Machine-learning estimates for possibly hypothetical materials (not first-principles results).

Bi₂In₄S₉(001) on monoclinic Ga₂O₃(100) was studied in ML-r²SCAN+rVV10, where its minimum atom–atom distance between film and substrate equals 2.38 Å.
I-42d CuGaS2(101) on I4/mcm SrS2(001), fit 3 was studied in ML-r²SCAN+rVV10, where its minimum atom–atom distance between film and substrate equals 2.19 Å.
Within ML-r²SCAN+rVV10, F-43m BAs(110) on Fm-3m PbTe(110) is found to have a minimum atom–atom distance between film and substrate of 2.29 Å.
V₃Ge(111) on SnO₂(101), fit 3 was studied in ML-r²SCAN+rVV10, where its minimum atom–atom distance between film and substrate equals 1.83 Å.
F-43m CdS(110) on Fd-3m HfMo2(110) was studied in ML-r²SCAN+rVV10, where its minimum atom–atom distance between film and substrate equals 2.45 Å.
Within ML-r²SCAN+rVV10, CuInSe₂(110) on RbTbSe₂(101̄4) is found to have a minimum atom–atom distance between film and substrate of 2.48 Å.
Within ML-r²SCAN+rVV10, β-MoTe₂(001) on InP(100) is found to have a minimum atom–atom distance between film and substrate of 3.07 Å.
ScS(100) on NaLuS₂(101̄4) was studied in ML-r²SCAN+rVV10, where its minimum atom–atom distance between film and substrate equals 2.72 Å.
Within ML-r²SCAN+rVV10, Co₂B(101) on CuGaSe₂(101) is found to have a minimum atom–atom distance between film and substrate of 2.13 Å.
P63/mmc Dy(10-10) on P2/c LuTaO4(010) was studied in ML-r²SCAN+rVV10, where its minimum atom–atom distance between film and substrate equals 2.21 Å.
Within ML-r²SCAN+rVV10, Sc₂O₂S(0001) on triclinic HfZrO₄(001) [baddeleyite (001)] is found to have a minimum atom–atom distance between film and substrate of 2.03 Å.
ZnSiO₃(100) on Ba₂ZnN₂(001) was studied in ML-r²SCAN+rVV10, where its minimum atom–atom distance between film and substrate equals 1.84 Å.
Pm-3m FeNi3(110) on R-3c CaCO3(10-11) was studied in ML-r²SCAN+rVV10, where its minimum atom–atom distance between film and substrate equals 2.01 Å.
TiC(100) on tetragonal ZrO₂(100) was studied in ML-r²SCAN+rVV10, where its minimum atom–atom distance between film and substrate equals 1.98 Å.
CdO(100) on cubic LaAlO₃(110) was studied in ML-r²SCAN+rVV10, where its minimum atom–atom distance between film and substrate equals 2.04 Å.
CuSe₂(101) on AgAlO₂(101̄0) was studied in ML-r²SCAN+rVV10, where its minimum atom–atom distance between film and substrate equals 2.62 Å.
SrGd₂O₄(001) on SrNb₂O₆(010), fit 4 was studied in ML-r²SCAN+rVV10, where its minimum atom–atom distance between film and substrate equals 2.00 Å.
Within ML-r²SCAN+rVV10, Ni(100) on Pt₂Ge(101̄1), fit 2 is found to have a minimum atom–atom distance between film and substrate of 2.35 Å.
P-1 HfZrO4(110) [baddeleyite (110)] on Fm-3m SrTe(100) was studied in ML-r²SCAN+rVV10, where its minimum atom–atom distance between film and substrate equals 2.44 Å.
SrF₂(110) on SiC₂N₄(110) was studied in ML-r²SCAN+rVV10, where its minimum atom–atom distance between film and substrate equals 2.39 Å.
Within ML-r²SCAN+rVV10, Sr₂Nb₅O₉(001) on Sr₃BiN(110) is found to have a minimum atom–atom distance between film and substrate of 2.30 Å.
Pm-3m ScRh3(110) on Pnnm InS(010) was studied in ML-r²SCAN+rVV10, where its minimum atom–atom distance between film and substrate equals 2.25 Å.
P63mc BeO(10-10) on Pa-3 PdAs2(100), fit 2 was studied in ML-r²SCAN+rVV10, where its minimum atom–atom distance between film and substrate equals 2.43 Å.
Within ML-r²SCAN+rVV10, CuAu₃(111) on ScPO₄(110) is found to have a minimum atom–atom distance between film and substrate of 2.22 Å.
Within ML-r²SCAN+rVV10, TiAl(001) on TaON(111̄) is found to have a minimum atom–atom distance between film and substrate of 1.99 Å.
Within ML-r²SCAN+rVV10, Bi₂O₂Te(112) on TiO₂(100) [P4₂/mnm] is found to have a minimum atom–atom distance between film and substrate of 2.44 Å.
La₂Pd₂O₅(110) on CuGaS₂(101) was studied in ML-r²SCAN+rVV10, where its minimum atom–atom distance between film and substrate equals 1.86 Å.
Within ML-r²SCAN+rVV10, Cu(111) on SnO₂(101) is found to have a minimum atom–atom distance between film and substrate of 1.93 Å.
Within ML-r²SCAN+rVV10, P63/mmc Ru(10-11) on P21/m TaSe3(001) is found to have a minimum atom–atom distance between film and substrate of 2.38 Å.
Within ML-r²SCAN+rVV10, I-42d CuInTe2(103) on R-3m Ge4As2Te7(0001) is found to have a minimum atom–atom distance between film and substrate of 2.80 Å.
TlInS₂(0001) on TlI(001), fit 2 was studied in ML-r²SCAN+rVV10, where its minimum atom–atom distance between film and substrate equals 3.27 Å.
Fm-3m InTe(111) on I-42d CuInTe2(110), fit 3 was studied in ML-r²SCAN+rVV10, where its minimum atom–atom distance between film and substrate equals 2.74 Å.